These calculated values have been blurred a little, so none is exact.

Within approximate r2SCAN with HSE06 band edges, the hole barrier height for Mo3Y on amorphous ZrO2 (remark: a learned potential made the glass; doubtful) comes to about 4.5 eV.
Approximate PBE0 transition level ε(1+/1-) measured from the VBM for interstitial H in alpha-quartz GeO2 (P3121) (remark: the host may rearrange around H_i(-1)): about 5.2 eV.
Approximate r2SCAN+rVV10 with HSE06 band edges band offset VBM(HfSeS) − VBM(Mo$_{0.5}$W$_{0.5}$S$_2$) for a bilayer with Mo$_{0.5}$W$_{0.5}$S$_2$ on top of HfSeS (remark: this method failed a lab check: barrier for holes): -0.1 eV.
Approximate r²SCAN predicts the unrelaxed work of separation for Nb3Pb on amorphous Al2O3 (remark: a learned potential made the glass) to be 0.82 J/m².
Density functional theory with approximate HSE06 puts the transition level ε(2+/1+) measured down from the CBM for a vacancy of O next to a vacancy of Si in ZrSiO4 (I41/amd) (remark: v_O–v_Si(+2) can rearrange into a lower defect; the host may rearrange around v_O–v_Si(+2); the host may rearrange around v_O–v_Si(+1); v_O–v_Si can rearrange into a lower defect) at 5.41 eV.
Turning to C on La's site in hexagonal La2O3 (P-3m1) (remark: C_La can rearrange into a lower defect), the approximate r²SCAN metastable transition level ε(0/1-) measured from the VBM amounts to about 2.86 eV.
Estimated transition level ε(1-/3-) measured down from the CBM for a complex of a vacant Hf site and a Ta atom occupying a Hf lattice site in hafnium zirconate (Pc, atomically ordered alloy) (approximate HSE06): 3.7 eV.
If you need the band offset CBM(In$_{0.5}$Ga$_{0.5}$As) − CBM(InP) for the In$_{0.5}$Ga$_{0.5}$As/InP(001) interface, approximate HSE06 gives about -0.43 eV.
